Q: What does ML-r²SCAN+rVV10 give for amorphous Ga62Sn21Zr17 oxide (remark: a learned potential made the glass)?
A: The density is 5.63 g/cm³.

Task: estimate the ML-r²SCAN+rVV10 result for amorphous Al43Bi42Te15 oxide (remark: a learned potential made the glass).
Answer: density 6.25 g/cm³

Q: What does ML-r²SCAN+rVV10 give for a-Al₀.₅₄Sc₀.₂₈Hf₀.₁₈O₁.₅₉ (remark: a learned potential made the glass)?
A: The density is 4.76 g/cm³.

Task: estimate the ML-r²SCAN+rVV10 result for a-Si₀.₄₇Te₀.₂₆Se₀.₂Ge₀.₀₇ (remark: a learned potential made the glass).
Answer: density 3.84 g/cm³

Q: What does ML-r2SCAN give for amorphous Co₀.₄₉Fe₀.₃₆B₀.₁₅ alloy (remark: a learned potential made the glass)?
A: The density is 8.02 g/cm³.

Task: estimate the ML-r2SCAN result for amorphous Ni₀.₆₅Cu₀.₁₉Ti₀.₁₆ alloy (remark: a learned potential made the glass).
Answer: density 8.27 g/cm³

Q: What does ML-r²SCAN+rVV10 give for a-S₀.₇₂Ga₀.₂₃Se₀.₀₅ (remark: a learned potential made the glass)?
A: The density is 2.81 g/cm³.

Q: What does ML-r²SCAN+rVV10 give for a-Zr₀.₄₉Bi₀.₃₄Nb₀.₁₇O₁.₉₂ (remark: a learned potential made the glass)?
A: The density is 6.47 g/cm³.

Task: estimate the ML-r²SCAN+rVV10 result for a-Si₀.₅₃Hf₀.₂₉Zr₀.₁₈O₂ (remark: a learned potential made the glass).
Answer: density 4.67 g/cm³

Q: What does ML-r²SCAN+rVV10 give for a-Si₀.₇₃Ti₀.₁₇Sr₀.₁O₁.₉ (remark: a learned potential made the glass)?
A: The density is 2.68 g/cm³.

Q: What does ML-r²SCAN+rVV10 give for amorphous magnesium aluminum boron oxynitride (Al/(Mg+Al+B) = 0.44, B/(Mg+Al+B) = 0.12, N/(N+O) = 0.31) (remark: a learned potential made the glass)?
A: The density is 2.87 g/cm³.

Task: estimate the ML-r²SCAN+rVV10 result for a-Se₀.₅₉As₀.₂₈Sb₀.₁₃ (remark: a learned potential made the glass).
Answer: density 4.68 g/cm³

Task: estimate the ML-r2SCAN result for amorphous Fe₀.₅₈B₀.₂₈Ti₀.₁₄ alloy (remark: a learned potential made the glass).
Answer: density 6.62 g/cm³

Q: What does ML-r²SCAN+rVV10 give for a-Zr₀.₈₁Ti₀.₁₂Ge₀.₀₇Ox (remark: a learned potential made the glass)?
A: The density is 5.28 g/cm³.

Q: What does ML-r2SCAN give for amorphous Ni₀.₅₇W₀.₂₅Si₀.₁₈ alloy (remark: a learned potential made the glass)?
A: The density is 11.65 g/cm³.

Task: estimate the ML-r²SCAN+rVV10 result for a-Al₀.₇₈Li₀.₂₂O₁.₂₈ (remark: a learned potential made the glass).
Answer: density 2.85 g/cm³